Rough figures, taken from calculations and perturbed at random

monoclinic HfO2 in P21/c, Mg on Hf's site next to Sc on Hf's site
functional: approximate HSE06
remark: the host may rearrange around Mg_Hf–Sc_Hf(+2); the host may rearrange around Mg_Hf(+1); the host may rearrange around Sc_Hf(+1)
binding energy of the +2 complex: 0.41 eV